Estimates for ideal, clean interfaces

- Fm-3m KCl(100) on F-43m ScPtSb(110): estimated r2SCAN+rVV10 ideal work of separation 0.52 J m-2
- scandium monosulfide (100) (Fm3̄m)/MgCu₂ (100) (Fd3̄m) stack: estimated r2SCAN+rVV10 ideal work of separation 1.3 J m-2
- dihafnium silicide (001) (I4/mcm)/NbPd₃ (101) (I4/mmm) stack: estimated r2SCAN+rVV10 ideal work of separation 4.34 J m-2
- Be(0001) on YTaO4(010) (M′-fergusonite structure): estimated r2SCAN+rVV10 (remark: this method failed a lab check: a work of adhesion's change between two substrates) ideal work of separation 0.7 J m-2